# Machine-learning estimates for known or invented materials (not simulated directly)

[ML-DFT (r2SCAN)] (0001)-oriented Cs2Mg2Si2O7 surface (P-31m): IP = 3.65 eV
[ML-r²SCAN+rVV10] AlSiS (Pca21), (010) surface: IP = 5.36 eV
[ML-DFT (r2SCAN)] (001)-oriented LaScI4Cl2 surface (C2): IP = 7.01 eV
[ML-DFT (r2SCAN)] (310)-oriented SiSn2O6 surface (Pnnm): IP = 7.64 eV
[ML-r²SCAN+rVV10] (001)-oriented CaZnSnN2 surface (Pbca): IP = 4.14 eV
[ML-r²SCAN+rVV10] (100)-oriented Na2ZnSiS4 surface (I-4): IP = 6.29 eV
[ML-DFT (r2SCAN)] (311)-oriented BaLa2O4 surface (Fd-3m): IP = 3.39 eV
[ML-DFT (r2SCAN)] (12-1)-oriented Mg2AuTaO6 surface (P21/m): IP = 6.91 eV
[ML-DFT (r2SCAN)] (001)-oriented EuGeO3Cl surface (C2/m): IP = 7.58 eV
[ML-r²SCAN+rVV10] (10-10)-oriented ScCl3 surface (P-31m): IP = 8.60 eV
[ML-DFT (r2SCAN)] (10-10)-oriented langasite-type Ca3Ga3NbSi2O14 surface: IP = 6.86 eV
[ML-r²SCAN+rVV10] (2-1-13)-oriented Rb9Ta3Te8Se4 surface (R3): IP = 4.23 eV
[ML-DFT (r2SCAN)] (011)-oriented NaPbCaSiO4F surface (Fmmm): IP = 5.33 eV
[ML-DFT (r2SCAN)] (001)-oriented TlMgBr3 surface (Pnma): IP = 6.54 eV
[ML-DFT (r2SCAN)] Zn2GeSiN4 (P21), (101) surface: IP = 5.45 eV
[ML-DFT (r2SCAN)] (150)-oriented Cu2B4TeSe3S3 surface (C2): IP = 5.29 eV
[ML-DFT (r2SCAN)] GaTi2O5 (Cmc21), (110) surface: IP = 4.40 eV
[ML-DFT (r2SCAN)] Pb2ZrF8 (Pnma), (010) surface: IP = 7.85 eV
[ML-r²SCAN+U] (01-12)-oriented Ba3Fe9Co3SbO22 surface (R-3): IP = 4.65 eV
[ML-DFT (r2SCAN)] BAs3N (P312), (11-20) surface: IP = 5.02 eV
[ML-r²SCAN+U] (100)-oriented Sr2HfO4 surface (I41/a): IP = 4.66 eV
[ML-DFT (r2SCAN)] (010)-oriented Bi2YFeO6 surface (Cm): IP = 5.45 eV
[ML-r²SCAN+U] (100)-oriented Sr2ScUO6 surface (P21/c): IP = 4.23 eV
[ML-r²SCAN+rVV10] (102)-oriented Ra3Pb2O5S2 surface (I4/mmm): IP = 4.20 eV